Output of a DFT surrogate for materials that may not exist

ML-r²SCAN+rVV10 run on ScTlP2S6 (Fdd2, #43) finished: average electron effective mass = 3.4 m0
ML-DFT (r2SCAN) run on Sr3As2S9O4 (Aea2, #41) finished: average electron effective mass = 1.72 m0
ML-r²SCAN+rVV10 run on La2PaZn2H17C13O (P21/m, #11) finished: average electron effective mass = 11.0 m0
ML-r²SCAN+rVV10 run on CdLaBr5 (P63/m, #176) finished: average electron effective mass = 3.4 m0
ML-r²SCAN+rVV10 run on Zn3PCl2F (Pm) finished: average electron effective mass = 0.31 m0
ML-r²SCAN, without spin-orbit coupling, over all directions run on PtHf3O8 (P3221) finished: average electron effective mass = 3.3 m0
ML-r²SCAN+rVV10 run on ordered SrSe0.75S0.25 (P2/c, #13) finished: average electron effective mass = 0.40 m0
ML-DFT (r2SCAN) run on CaSbO2F (P21/m, #11) finished: average electron effective mass = 0.94 m0
ML-r²SCAN+U+rVV10 run on C6H24Sr2N2NiO24 (P-1, #2) finished: average electron effective mass = 21.4 m0
ML-r²SCAN+U run on Co2Cs3F9 (C2/c, #15) finished: average electron effective mass = 48 m0
ML-HSE06 with spin-orbit coupling where it matters, over all directions run on Sc2V3Ag2BiO13 (C2) finished: average electron effective mass = 2.49 m0
ML-DFT (r2SCAN) run on Al32O47 (P2, #3) finished: average electron effective mass = 0.88 m0
ML-r²SCAN+rVV10 run on BiInSe (Pnma) finished: average electron effective mass = 0.145 m0
ML-r²SCAN+U run on Mo4Cu2Ba6O19 (P1, #1) finished: average electron effective mass = 4.7 m0
ML-r²SCAN+rVV10 run on TaKBr6 (F-43m, #216) finished: average electron effective mass = 1.53 m0
ML-DFT (r2SCAN) run on Ir2Sr5O9 (P321, #150) finished: average electron effective mass = 10.3 m0
ML-r²SCAN+rVV10 run on C8H13Br2NO4 (P21, #4) finished: average electron effective mass = 8.1 m0
ML-r²SCAN+rVV10 run on Al2Te2S (Cc, #9) finished: average electron effective mass = 0.43 m0
ML-r²SCAN+rVV10 run on C12H18AgN5O3S (Pmn21, #31) finished: average electron effective mass = 5.3 m0
ML-r²SCAN+U run on InTa3(NO4)6 (R3) finished: average electron effective mass = 8.5 m0
ML-r²SCAN+rVV10 run on Be2Zn2CdS5 (P1, #1) finished: average electron effective mass = 0.29 m0
ML-DFT (r2SCAN) run on TiNi3O5 (P1, #1) finished: average electron effective mass = 6.2 m0
ML-DFT (r2SCAN) run on CdSnCl6 (R-3) finished: average electron effective mass = 0.67 m0
ML-DFT (r2SCAN) run on Au6SSe2 (C2/c, #15) finished: average electron effective mass = 0.39 m0